{"compound": "Ra2EuO3Cl", "space_group": "P4/nmm, #129", "method": "ML-r²SCAN", "hole effective mass [m₀]": 2.64}
{"compound": "Ba26TmO26N", "space_group": "P4/mmm, #123", "method": "ML-r²SCAN", "hole effective mass [m₀]": 1.36}
{"compound": "BaP3NO11", "space_group": "P21/c", "method": "ML-r²SCAN", "hole effective mass [m₀]": 19.0}
{"compound": "Nb2In4GaRuO13", "space_group": "C2/c, #15", "method": "ML-r²SCAN", "hole effective mass [m₀]": 7.5}
{"compound": "SrGa2Te2S2", "space_group": "Cccm, #66", "method": "ML-r2SCAN+rVV10", "hole effective mass [m₀]": 0.62}
{"compound": "SrTaSbO6", "space_group": "P3, #143", "method": "ML-r²SCAN", "hole effective mass [m₀]": 8.4}
{"compound": "Cs7SiAs7S15", "space_group": "P1, #1", "method": "ML-r2SCAN+rVV10", "hole effective mass [m₀]": 7.3}
{"compound": "Tl3ScF6 (thallium scandium fluoride)", "space_group": "Fm-3m, #225", "method": "ML-r²SCAN", "hole effective mass [m₀]": 1.62}
{"compound": "C17H16ClNO", "space_group": "P21, #4", "method": "ML-r2SCAN+rVV10", "hole effective mass [m₀]": 9.7}
{"compound": "Pb6LaS7Br", "space_group": "Cmcm, #63", "method": "ML-r2SCAN+rVV10", "hole effective mass [m₀]": 0.47}
{"compound": "LiMnO(AsO4)", "space_group": "P-1, #2", "method": "ML-r2SCAN+U", "hole effective mass [m₀]": 3.9}
{"compound": "Bi15AlZr16O56 (bismuth aluminum zirconium oxide)", "space_group": "R-3m, #166", "method": "ML-r²SCAN", "hole effective mass [m₀]": 3.00}
{"compound": "SrAl2(PO4)2F2", "space_group": "C2/c, #15", "method": "ML-r²SCAN", "hole effective mass [m₀]": 4.6}
{"compound": "Ba4GeP4", "space_group": "P-43n, #218", "method": "ML-HSE06 with spin-orbit coupling where it matters, averaged at 300 K, over all directions", "direction-averaged hole mass from HSE06 [m₀]": 1.21}
{"compound": "CsTeICl", "space_group": "C2, #5", "method": "ML-r2SCAN+rVV10", "hole effective mass [m₀]": 1.22}
{"compound": "CaHfF6 (calcium hafnium fluoride)", "space_group": "P42/mcm, #132", "method": "ML-r2SCAN+rVV10, averaged at 300 K", "⟨mh*⟩ [m₀]": 4.5}
{"compound": "Ba3Zn8SnGeP10", "space_group": "I-4, #82", "method": "ML-HSE06 with spin-orbit coupling where it matters, averaged at 300 K, over all directions", "direction-averaged hole mass from HSE06 [m₀]": 0.55}
{"compound": "CsAgIn2Te4 (cesium silver indium telluride)", "space_group": "C2/c, #15", "method": "ML-r²SCAN", "hole effective mass [m₀]": 0.78}
{"compound": "ZnGa2SiN4", "space_group": "I-42m", "method": "ML-r²SCAN", "hole effective mass [m₀]": 1.07}
{"compound": "C6H6Ta4O3Ni", "space_group": "P-1, #2", "method": "ML-r2SCAN+rVV10", "hole effective mass [m₀]": 3.2}
{"compound": "C5H3N3O2", "space_group": "P21/c, #14", "method": "ML-r2SCAN+rVV10", "hole effective mass [m₀]": 5.2}
{"compound": "MgSnN2 (magnesium tin nitride)", "space_group": "Fd-3m, #227", "method": "ML-r2SCAN+rVV10", "hole effective mass [m₀]": 1.26}
{"compound": "Ba2ZnP2 (barium zinc phosphide)", "space_group": "Cmc21, #36", "method": "ML-r2SCAN+rVV10", "hole effective mass [m₀]": 0.52}
{"compound": "CrTaO4 (chromium tantalum oxide)", "space_group": "I-4m2, #119", "method": "ML-r2SCAN+U", "hole effective mass [m₀]": 2.78}
{"compound": "ScInGeS4", "space_group": "P4/mbm, #127", "method": "ML-r2SCAN+rVV10", "hole effective mass [m₀]": 0.74}
{"compound": "EuCd6Sb2Cl8", "space_group": "Cmce", "method": "ML-r2SCAN+rVV10", "hole effective mass [m₀]": 10.7}
{"compound": "CsAlSi6Sn2Te10", "space_group": "R3c, #161", "method": "ML-r2SCAN+rVV10", "hole effective mass [m₀]": 1.52}
{"compound": "Nb2O5 (niobium oxide)", "space_group": "I-4m2, #119", "method": "ML-r²SCAN", "hole effective mass [m₀]": 2.86}
{"compound": "InGaAl2O6 (indium gallium aluminum oxide)", "space_group": "C2/c, #15", "method": "ML-r2SCAN+rVV10", "hole effective mass [m₀]": 2.71}
{"compound": "BaCa2Se3 (barium calcium selenide)", "space_group": "Immm, #71", "method": "ML-r2SCAN+rVV10", "hole effective mass [m₀]": 0.73}
{"compound": "MoC3OS2F7", "space_group": "Pc, #7", "method": "ML-r2SCAN+U+rVV10", "hole effective mass [m₀]": 13.8}
{"compound": "Cs2MnF6", "space_group": "Fm-3m", "method": "ML-r2SCAN+U+rVV10", "hole effective mass [m₀]": 14.7}